Estimates, from a fitted model

Columns: ML-estimated volume per atom [Å³]; ML-estimated bulk modulus [GPa]; ML-estimated formation enthalpy [eV/atom]; ML-estimated hardness [GPa]; ML-estimated elastic modulus [GPa]
As2Cu7S3 is 15.75, 80, -0.20, 2.18, 76
Y2Ge5 is 20.3, 79, -0.60, 3.85, 130
Rb5Nb2S4Br9 is 32.1, 14, -1.5, 0.90, 19
Na2CaV2H16S6O8 is 12.27, 23, -1.1, 1.33, 29
Mn4As6ON12 is 13.80, 100, -0.08, 7.8, 120
Nb2H10Zn4Cl8O3 is 16.70, 15, -1.1, 1.59, 22
BaAu2Se2 (Pnma) is 28.0, 33, -0.9, 1.05, 28
AlFeCBr4O is 27.6, 14, -1.0, 1.78, 19